Estimated by a model fitted to DFT

ML-predicted HSE predicts that a Si–F defect pair (Si_Hf–F_i) in ferroelectric orthorhombic hafnium(IV) oxide has a binding energy (positive if they attract) (Si_Hf(+1) + F_i(+1) → Si_Hf–F_i(+2)) of 0.56 eV.
surrogate HSE gives a P–Se defect pair (P_C–Se_Si) in 4H-carborundum (P63mc, hexagonal) a binding energy (positive if they attract) (P_C(+1) + Se_Si(+1) → P_C–Se_Si(+2)) of -0.16 eV.
ML-estimated HSE predicts that a Sc–K defect pair (Sc_Ga–K_i) in wurtzite gallium mononitride (P63mc, hexagonal) has a binding energy (positive if they attract) (Sc_Ga(0) + K_i(+1) → Sc_Ga–K_i(+1)) of 0.15 eV.